Estimates, from a fitted model

For each compound: ML-estimated Debye temperature θ_D [K]; ML-estimated formation enthalpy [eV/at.]; ML-estimated mean atomic volume [Å³/atom]
PdGaPt2: 264, -0.48, 14.5
V0.08Re0.92O3: 351, -1.6, 13.7
Cr2P2Sr: 345, -0.75, 18.2
Ti6CoBi2: 307, -0.32, 18.3
CaLuSi3Au4Pd: 233, -0.60, 18.1
Na2Ti2Sb2N: 226, -0.8, 20
Zr5Ge0.58Ru2.42: 291, -0.59, 19.0
Zr0.8Ta0.2: 181, -0.04, 22
Nb2S3: 357, -1.3, 17.7
Rh4Sb3: 273, -0.50, 17.5
Yb2MnNiO6: 431, -2.7, 10.6
TeBr6: 110, -0.33, 35
K0.01Rb0.99AlH4: 237, -0.29, 17.5
CeAlSi0.97Ge0.03: 410, -0.69, 22
CeNi2Pb: 195, -0.40, 19.1
cubic ZnCu3N (Pm-3m): 301, 0.06, 11.7
La4Re2Te8: 183, -1.2, 31
monoclinic K2ReS3 (C2/m): 182, -1.0, 27
Re1.7Fe0.3CrGa: 354, -0.11, 13.7
ZrN0.8415Te0.0935: 490, -1.8, 13.6
SrRh2O9: 293, -0.9, 14.4
tetragonal Ca0.85Ba0.15CoGe (P4/nmm): 293, -0.47, 20
ZrFe0.5Co0.5Si: 461, -0.8, 15.0
LuCAs2: 249, -0.38, 18.0
TaFe1.01La0.22Te3 (P21/m): 179, -0.45, 25
hexagonal BaSb5 (P6/mmm): 165, -0.43, 33
NaAlCdSb2: 190, -0.31, 28
Mn0.46SePb0.54: 178, -0.63, 25
Ba0.3Pb0.7Se: 176, -1.0, 31
CeSbSe: 236, -1.6, 27
RuC2: 732, 0.26, 9.1
NiSe2In: 199, -0.49, 21